Estimates, from a fitted model

Columns: ML-estimated atomic volume [Å³]; ML-estimated melting point [K]; ML-estimated hardness [gigapascals]
HgH$_4$S$_3$I$_2$N$_7$ is 17.19 453 1.0
BiAs2AuF12 is 15.67 504 1.8
Y$_7$Gd$_2$C$_8$NO$_{20}$ is 13.23 1622 5.6
CuLi$_2$SrN$_6$O$_{12}$ is 11.94 650 1.9
SnK$_2$H$_2$I$_4$O is 30.3 604 0.9
VH$_8$O$_5$Hg$_2$F$_3$ is 10.67 518 1.5
InPrRh is 22.3 1517 4.3
KIn is 36.3 790 0.75